Estimated by a model fitted to DFT

estimated hybrid DFT (HSE06) gives the Nᵢ-N_O associate in baddeleyite-type HfO₂ an association energy (> 0 is attractive) for N_O⁻¹ + Nᵢ⁺¹ → (N_O–Nᵢ)⁰ of 1.54 eV.

ML-estimated hybrid DFT (HSE06) gives the Be_In-Be_In associate in bixbyite In₂O₃ in Ia-3 (remark: shallow levels aren't counted) a (0/-1) CTL above the VBM of 1.7 eV.

surrogate hybrid DFT (HSE06) gives the Coᵢ-Ga_Zn associate in InGaZnO₄ in P2/m (ordered alloy) an association energy (> 0 is attractive) for Ga_Zn⁺¹ + Coᵢ⁺¹ → (Ga_Zn–Coᵢ)⁺² of -0.5 eV.

ML-estimated hybrid DFT (HSE06) gives the Cuᵢ-C_O associate in rutile TiO₂ (remark: shallow levels aren't counted) a (+5/-1) CTL above the VBM of 2.52 eV.

surrogate hybrid DFT (HSE06) gives vanadium at an interstitial site next to a substitutional Ag impurity in c-Si (remark: shallow levels aren't counted) a (0/-1) CTL above the VBM of 0.92 eV.

surrogate hybrid DFT (HSE06) gives migration of the Mo interstitial in α-quartz GeO₂ in P3₁21 (charge state +3) a migration barrier of 1.04 eV.

ML-estimated hybrid DFT (HSE06) predicts that In on Sn's site next to Si on O's site in rutile SnO2 in P42/mnm has an association energy (> 0 is attractive) for In_Sn⁻¹ + Si_O⁺² → (In_Sn–Si_O)⁺¹ of 1.53 eV.

ML-hybrid DFT (HSE06) predicts that the P_Se-Ni_W associate in 2H-WSe₂ has an association energy (> 0 is attractive) for neutral defects of 0.32 eV.

surrogate hybrid DFT (HSE06) predicts that the Crᵢ-Nb_Al associate in α-Al₂O₃ in R-3c has an association energy (> 0 is attractive) for Nb_Al⁺¹ + Crᵢ⁺¹ → (Nb_Al–Crᵢ)⁺² of 0.33 eV.

ML-predicted hybrid DFT (HSE06) gives Al on Ga's site next to interstitial O in wurtzite GaN in P63mc an association energy (> 0 is attractive) for neutral defects of 0.31 eV.

ML-predicted hybrid DFT (HSE06) predicts that the Cuᵢ-O_C associate in cubic diamond (C) has an association energy (> 0 is attractive) for O_C⁰ + Cuᵢ⁰ → (O_C–Cuᵢ)⁰ of 3.38 eV.

ML-estimated hybrid DFT (HSE06) predicts that the Gaᵢ-Beᵢ associate in monoclinic Ga₂O₃ (remark: shallow levels aren't counted) has a (+3/+1) CTL above the VBM of 3.68 eV.

ML-estimated hybrid DFT (HSE06) gives N on Si's site next to interstitial H in β-Si3N4 in P63/m an association energy (> 0 is attractive) for N_Si⁰ + Hᵢ⁺¹ → (N_Si–Hᵢ)⁺¹ of 1.26 eV.

ML-predicted hybrid DFT (HSE06) predicts that the Ti_B-P_B associate in h-BN has an association energy (> 0 is attractive) for P_B⁰ + Ti_B⁻¹ → (P_B–Ti_B)⁻¹ of 1.3 eV.

ML-hybrid DFT (HSE06) gives the Nb_Zr-Mo_Zr associate in monoclinic ZrO₂ an association energy (> 0 is attractive) for Mo_Zr⁺² + Nb_Zr⁺¹ → (Mo_Zr–Nb_Zr)⁺³ of -0.18 eV.

ML-hybrid DFT (HSE06) gives the F_O-C_O associate in bixbyite Sc₂O₃ an association energy (> 0 is attractive) for C_O⁻¹ + F_O⁺¹ → (C_O–F_O)⁰ of 0.45 eV.

ML-estimated hybrid DFT (HSE06) predicts that the Nᵢ-P_Si associate in zinc-blende SiGe in F-43m (ordered alloy) has an association energy (> 0 is attractive) for neutral defects of 1.26 eV.

ML-estimated hybrid DFT (HSE06) predicts that the Zn_Mo-N_S associate in molybdenite (MoS₂) in P6₃/mmc (remark: shallow levels aren't counted) has a (0/-1) CTL above the VBM of 0.19 eV.

surrogate DFT (r2SCAN) gives Mn migration by the interstitial mechanism in Si2N2O in Cmc21 (orthorhombic, charge 0) a migration barrier of 0.43 eV.

surrogate DFT (r2SCAN) predicts that vacancy-assisted diffusion of substitutional P on O sites in tetragonal SrTiO₃ in I4/mcm (charge state +1) has a migration barrier of 1.34 eV.

estimated hybrid DFT (HSE06) predicts that Li on Be's site next to Se on O's site in wurtzite BeO in P63mc (remark: shallow levels aren't counted) has a (+2/+1) CTL above the VBM of 0.63 eV.

estimated hybrid DFT (HSE06) gives Mo on Zn's site next to W on Zn's site in zinc-blende ZnSe in F-43m (remark: shallow levels aren't counted) a (+3/+2) CTL below the CBM of 1.97 eV.

ML-estimated hybrid DFT (HSE06) gives the Naᵢ-Hᵢ associate in zinc-blende GaSb in F-43m an association energy (> 0 is attractive) for Hᵢ⁻¹ + Naᵢ⁺¹ → (Hᵢ–Naᵢ)⁰ of 0.67 eV.

ML-estimated hybrid DFT (HSE06) gives Cd on Ga's site next to interstitial Ni in zinc-blende GaP in F-43m an association energy (> 0 is attractive) for Cd_Ga⁻¹ + Niᵢ⁺² → (Cd_Ga–Niᵢ)⁺¹ of 0.96 eV.

ML-predicted DFT (r2SCAN) predicts that migration of the Si interstitial in rhombohedral LiTaO₃ in R3c (charge state +4) has a migration barrier of 2.45 eV.

estimated hybrid DFT (HSE06) gives the Fe_Al-Be_Al associate in wurtzite AlN in P6₃mc an association energy (> 0 is attractive) for Be_Al⁰ + Fe_Al⁺¹ → (Be_Al–Fe_Al)⁺¹ of 0.14 eV.

ML-estimated DFT (r2SCAN) predicts that migration of the Mo interstitial in zinc-blende InP in F-43m (charge state 0) has a migration barrier of 1.05 eV.

ML-predicted hybrid DFT (HSE06) predicts that Ti on Hf's site next to interstitial N in HfZrO4 in Pc (an ordered alloy) (remark: shallow levels aren't counted) has a (+2/+1) CTL above the VBM of 1.96 eV.

ML-estimated hybrid DFT (HSE06) predicts that Hf on Zn's site next to interstitial Zn in wurtzite ZnO in P63mc has an association energy (> 0 is attractive) for Fermi energy at the conduction band edge of -0.7 eV.

ML-hybrid DFT (HSE06) predicts that Mg on Ge's site next to Zn on Ge's site in diamond-cubic Ge in Fd-3m has an association energy (> 0 is attractive) for neutral defects of -0.1 eV.

estimated hybrid DFT (HSE06) predicts that the Hᵢ-P_Si associate in α-quartz SiO₂ in P3₂21 (remark: shallow levels aren't counted) has a (0/-2) CTL above the VBM of 7.21 eV.

ML-predicted hybrid DFT (HSE06) predicts that the Cᵢ-C_Y associate in cubic Y₂O₃ in Ia-3 has an association energy (> 0 is attractive) for C_Y⁻¹ + Cᵢ⁻² → (C_Y–Cᵢ)⁻³ of 2.72 eV.